These notes report only estimates from a machine-learned model of what the named methods would give, not calculations or measurements. Some random noise has been added.

The neutral-interstitial binding energy that ML-HSE06 assigns to one nickel atom in an interstitial position added to a single S4V defect in Si is 0.32 eV.
According to ML-HSE06, the incremental binding energy (separate cluster and interstitial minus the combined complex, all neutral) for the SeV cluster in diamond cubic elemental silicon (Fd$\bar{3}$m) after capturing an interstitial platinum atom equals about 4.5 eV.
[ML-HSE06] The E_bind for neutral pair from neutral constituents (isolated defects minus complex) for the Sn_Ge–F_Si complex in zincblende SiGe (an ordered alloy) is about 1.43 eV.
Evaluating the E_bind (neutral defects, > 0 is attractive) for the Y_Ge-H_Ge complex in germanium (Ge) with ML-HSE06 gives 2.84 eV.
The ML-HSE06 result for the trapping energy (energy released when the neutral cluster binds one more neutral interstitial) of a monovacancy with two Bi substituted in its first shell in diamond cubic Si after capturing the palladium interstitial is about 2.1 eV.
Method: ML-HSE06; property: interstitial binding energy (relative to the existing neutral cluster and a distant neutral interstitial, positive if bound); structure: the ZnV complex in diamond-cubic germanium (Fd-3m) after capturing aluminum at an interstitial site; value: 4.5 eV.
Result for a defect pair of vanadium at an interstitial site and rhenium on a lattice site in α-Ge, ML-HSE06 level, pair binding energy for neutral defects (positive = bound): 2.5 eV.
For reference, the ML-HSE06 E_bind for neutral defects (isolated defects minus complex) for a vacancy of Ge next to C on Si's site in zinc-blende SiGe (F-43m, an ordered alloy) is about -0.4 eV.
Method: ML-HSE06; property: pairing energy for neutral pair from neutral constituents (energy released on pairing); structure: a ruthenium–iron defect pair (Ru_Ge–Fe_i) in diamond-cubic germanium; value: 1.3 eV.
Modelling Ru on a lattice site adjacent to interstitial Nb (Ru_Si–Nb_i) in diamond cubic Si (No. 227) with ML-HSE06, one finds that the binding energy of the complex (energy cost of separating the pair) for neutral pair from neutral constituents is 1.85 eV.
Our ML-HSE06 estimate of the neutral-interstitial binding energy for the tantalum interstitial attached to the Si2V complex in diamond-cubic Ge (Fd-3m) is 3.6 eV.
